According to ML-DFT-r2SCAN, the (113) surface of Pd2PtIn in P4/mmm has a surface formation energy of 1.44 J/m².

At the ML-DFT-r2SCAN level, the (10-17) surface of Pd17Al9Ge in R3m shows a surface formation energy of 1.46 J/m².

According to ML-DFT (LDA), the (10-13) surface of In4Pt9Sc in P63/mmc has a surface formation energy of 1.67 J/m².

According to ML-DFT-r2SCAN, the (001) surface of AuZnF3 in Pbca has a surface formation energy of 0.37 J/m².